# Neural-network predictions (not first-principles results)

crystal, space group, functional, remark, result
Ir3Si2Y, "Imma, #74", ML-r²SCAN, -, formation energy with spin-orbit coupling -0.99 eV/atom
"amorphous silicon hafnium titanium oxynitride (Hf/(Si+Hf+Ti) = 0.28, Ti/(Si+Hf+Ti) = 0.26, N/(N+O) = 0.71)", -, ML-r2SCAN+rVV10, a learned potential made the glass, mean coordination of the cations 4.79
CuIn2O6Ra2, "C2/m, #12", ML-r2SCAN and HSE06, -, total infrared intensity 6638 km/mol
RaBPtS6, P312, ML-r2SCAN shifted to the HSE06 gap, -, efficiency of an ideal solar cell 0.5 μm thick by direct absorption 25.1 %